Approximate values from a learned model (not simulated directly).

With ML-r2SCAN+rVV10, we obtain for amorphous Zn50Ti30Bi20 oxide (remark: a learned potential made the glass) a formation energy E_f of -2.16 eV per atom.

Calculations on glassy SiNH (atomic ratio Si:N:H = 75:10:15, mass density 2.564 g cm⁻³) with ML-r2SCAN+rVV10 (remark: a learned potential made the glass) yield a formation energy E_f of 0.08 eV per atom.

Calculations on glassy Al₀.₃₆Hf₀.₃Zr₀.₂₅Si₀.₀₉Ox with ML-r2SCAN+rVV10 (remark: a learned potential made the glass) yield a formation energy E_f of -3.47 eV per atom.

Calculations on glassy Ge–As–Sb–Se (8 at.% Ge, 6 at.% As, 8 at.% Sb and 78 at.% Se) with ML-r2SCAN+rVV10 (remark: a learned potential made the glass) yield a formation energy E_f of -0.05 eV per atom.